Output of a DFT surrogate for known or invented materials (not simulated directly)

ML-r2SCAN run on Ca₂₆Al₃Zn₆Ag intermetallic [P6̄m2] finished: plasma frequency = 1.75 eV